Machine-learning estimates, not calculations

| formula | space group | system | theory | remark | result |
|---|---|---|---|---|---|
| anatase (titania) | - | As-Si pair (AsTi–SiTi) | ML-estimated hybrid DFT (HSE06) | shallow levels aren't counted | double donor level (2+/+) above E_v 0.61 eV |
| monoclinic hafnium dioxide | - | W-W pair (WHf–WHf) | ML-predicted hybrid DFT (HSE06) | shallow levels aren't counted | transition level (4+/3+) above E_v 2.34 eV |
| cuprite dicopper oxide | - | F-P pair (FO–PCu) | ML-hybrid DFT (HSE06) | shallow levels aren't counted | donor level (+/0) above E_v 1.32 eV |
| zinc-blende GaP | F-43m | Ba on Ga's site next to interstitial C | surrogate hybrid DFT (HSE06) | shallow levels aren't counted | acceptor level (0/-) above E_v 1.05 eV |
| β-silicon nitride | - | P-Sc pair (PSi–ScSi) | ML-predicted hybrid DFT (HSE06) | shallow levels aren't counted | transition level (2-/4-) above E_v 5.47 eV |
| monoclinic zirconium oxide | - | La-O pair (La_Zr–O_i) | ML-estimated hybrid DFT (HSE06) | shallow levels aren't counted | transition level (-/3-) above E_v 2.65 eV |
| gallium(III) nitride (GaN) | - | As-Hf pair (AsGa–HfGa) | ML-hybrid DFT (HSE06) | shallow levels aren't counted | transition level (3+/+) above E_v 1.88 eV |
| aluminum nitride (AlN) | - | C-P pair (CAl–PN) | estimated hybrid DFT (HSE06) | shallow levels aren't counted | transition level (3+/+) above E_v 0.68 eV |